Properties predicted by machine learning (not calculations).

formula & space group & system & theory & remark & result \\
\hline
Ta₂NbV₃O₆ & Cmmm & - & ML-r2SCAN & - & bulk resistivity at room temperature 35 micro-ohm cm \\
Ra₂Ca₂O(O₂)₃ & P4/mmm & - & ML-r²SCAN+rVV10 & - & heat of formation -2.3 eV/atom \\
Pt₅Al & C2/m & - & ML-r2SCAN & - & heat of formation -0.5 eV/atom \\
monoclinic Pd₅B₂(100)/cubic SrCl₂(111) interface & - & - & ML-r²SCAN+rVV10 & this method failed a lab check & interface separation energy 0.7 J/m2 \\
Ag₂HgGeTe₃S & Cm & H interstitial (Hᵢ) & an ML model of the study of a defect (r²SCAN+rVV10, against HSE06's band edges) & further charges may be stable & defect formation enthalpy at mid-gap EF under the growth conditions most favourable to the defect 1.2 eV \\
amorphous Te86Ti14 oxide & - & - & ML-r2SCAN & a learned potential made the glass & static relative permittivity 24 \\
TiIr₄Al₅ & P4/mmm & - & ML-r2SCAN & - & heat of formation -1.0 eV/atom \\
CaCu₂AlSi & Imm2 & - & ML-r2SCAN & - & heat of formation -0.3 eV/atom \\